# Estimates from a network trained on simulations for materials that may not exist (not simulated directly)

We ran ML-r2SCAN+rVV10 with HSE06 band edges on Fm-3m LiF(100) on P-4m2 CdZnTe2(100) [zincblende (110)] and found that its ΔE$_{v}$ (LiF relative to CdZnTe$_{2}$) is -4.5 eV.
When F vacancy in Sr2SeF2 (space group I4/mmm) is calculated with ML-r2SCAN with HSE06 band edges (remark: further charges may be stable), the ε(0/+1) − E$_{v}$ is 2.3 eV.
When Ag (111)/CeO$_{2}$ (110) (fluorite type) is calculated with ML-r2SCAN+rVV10 with HSE06 band edges, the n-SBH is 1.1 eV.
When the β-AlGaO$_{3}$/β-(In$_{0.125}$Ga$_{0.875}$)$_{2}$O$_{3}$ heterojunction on β-Al$_{0.25}$Ga$_{1.75}$O$_{3}$($\bar{2}$01) is calculated with an ML model of a dielectric-dependent hybrid+SOC (remark: this method failed a lab check), the ΔE$_{v}$ (β-AlGaO$_{3}$ relative to β-In$_{0.25}$Ga$_{1.75}$O$_{3}$) is -0.3 eV.
When Zn0.625Cd0.375Se/In0.4375Al0.5625As on InP(110) is calculated with ML-HSE06+SOC (remark: this method failed a lab check), the ΔE$_{c}$ (In$_{0.4375}$Al$_{0.5625}$As relative to Zn$_{0.625}$Cd$_{0.375}$Se) is 0.4 eV.
We ran ML-r2SCAN meta-GGA on amorphous SiO$_{2}$–ZnO–WO$_{3}$ (58 mol% SiO$_{2}$, 30 mol% ZnO, 12 mol% WO$_{3}$) (remark: a learned potential made the glass) and found that its static relative permittivity is 6.2.
When the (010) γ-BaP$_{2}$O$_{6}$ surface (from the bulk band edges) is calculated with ML-HSE06 hybrid DFT, the E$_{vac}$ − E$_{VBM}$ is 9.7 eV.
When BaCuO$_{2}$ (space group Cmcm) is calculated with ML-r2SCAN meta-GGA, the ΔE$_{f}$ is -1.8 eV/atom.
We ran ML-HSE06 hybrid DFT on Zr on Cu's site in CuInSeS (space group Cc) (remark: further charges may be stable) and found that its ε(0/+1) − E$_{v}$ is 1.0 eV.
When AlGaN$_{2}$ (000$\bar{1}$) with a ScGa$_{2}$ overlayer is calculated with ML-r2SCAN with HSE06 band edges (remark: this method failed a lab check), the n-SBH is 1.6 eV.
When the CdSSe (93.75% Se)/In$_{0.375}$Al$_{0.625}$As$_{0.4375}$Sb$_{0.5625}$ heterojunction on InP$_{0.5625}$Sb$_{0.4375}$(110) is calculated with ML-HSE06+SOC (remark: this method failed a lab check), the ΔE$_{c}$ (In$_{0.375}$Al$_{0.625}$As$_{0.4375}$Sb$_{0.5625}$ relative to CdS$_{0.0625}$Se$_{0.9375}$) is 0.8 eV.
We ran ML-r2SCAN meta-GGA on Ba2NF (space group R-3m) and found that its ΔE$_{f}$ is -1.9 eV/atom.
When amorphous Al$_{0.36}$B$_{0.31}$Mg$_{0.17}$Zr$_{0.16}$O$_{0.79}$N$_{0.47}$ is calculated with ML-r2SCAN meta-GGA (remark: a learned potential made the glass), the static relative permittivity is 11.
When BaLaAl$_{4}$Sn$_{2}$ (space group Im$\bar{3}$m) is calculated with ML-r2SCAN meta-GGA, the plasma frequency ω$_{p}$ is 4.5 eV.
We ran ML-r2SCAN meta-GGA on DyCo2Si2 (space group Pbcm, No. 57) and found that its ΔE$_{f}$ is -0.7 eV/atom.
We ran ML-r2SCAN, quasi-harmonic to first order on YAlSiO$_{5}$ (space group Pbam) and found that its mean linear thermal expansion coefficient at 300 K from r2SCAN is 6 ×10⁻⁶ K⁻¹.